Q: What does ML-r²SCAN+rVV10 give for GaCuBr2F2 (P21, No. 4)?
A: The mean electron effective mass is 0.5 m_e.

Task: estimate the ML-HSE06+SOC result for the InGaSb (In fraction 0.5)/In0.75Al0.25As0.125Sb0.875 heterojunction, pseudomorphic on InAs0.1875Sb0.8125(001) (remark: this method failed a lab check).
Answer: electron barrier from the first layer into the second 0.2 eV

Q: What does ML-r²SCAN+rVV10 give for a film of orthorhombic Rb2PtS2 (001) on cubic GaAs (100) (remark: this method failed a lab check)?
A: The work of separation is 0.5 J/m².

Q: What does ML-r²SCAN+rVV10 with HSE06 band edges give for B2O3 (01−11) with a Mg (0001) overlayer?
A: The electron barrier is 2.5 eV.

Q: What does ML-r²SCAN+rVV10 with HSE06 band edges give for Fm-3m Cu(100) on C2/c SrGeO3(11-1) (remark: this method failed a lab check)?
A: The electron barrier is 1.0 eV.

Task: estimate the ML-HSE06 result for Tm3Cu3Bi4 (I-43d, No. 220) (remark: 4f levels left out).
Answer: predicted band gap 0.6 eV

Task: estimate the ML-r²SCAN+rVV10 result for bilayer LaCl2 (remark: this method failed a lab check).
Answer: work of separation 0.21 J/m²

Task: estimate the ML-DD-RSH-CAM result for bromine on the oxygen site in magnesium monoxide (P63mc, No. 186) (remark: further charges may be stable).
Answer: transition level above valence band (+1/0) 7.2 eV